Predictions of a model fitted to DFT (not calculations).

- Sr2NaF8 [Immm]: ML-r²SCAN specific isochoric heat capacity cv at T = 298 K 0.70 kJ/(kg K)
- MgZnF₄ [I4̄m2]: ML-r²SCAN atomic volume 12 A^3/atom
- Sr₂CoMoO₆ [P4̄2m]: ML-r2SCAN+U and HSE06 summed IR intensity ΣI_IR 11201 km/mol
- BaRu₄B₄ [P4₂/n]: ML-r²SCAN DOS at the Fermi level 0.7 per eV per atom